Learned estimates of DFT results for known or invented materials.

When Al on Si's site in SiSeS (Cmmm) is calculated with ML-hybrid DFT (HSE06) (remark: further charges may be stable), the E(0/-) - E_VBM is 0.71 eV.
We ran ML-DFT (r2SCAN) on monoclinic Fr2BaNb2O7 (C2/m, No. 12) and found that its formation energy from the elements is -2.82 eV atom⁻¹.
When a neutral Mg vacancy defect (Vac_Mg) in hexagonal MgCdGa2O4 (P63/mmc, No. 194) (Mg-rich) is calculated with ML-DFT (r2SCAN), the defect formation enthalpy ΔH_f is 6.59 eV.
When Ni on Ga's site in InGa3P4 (P-43m) is calculated with ML-hybrid DFT (HSE06) (remark: further charges may be stable), the E(0/-) - E_VBM is 0.30 eV.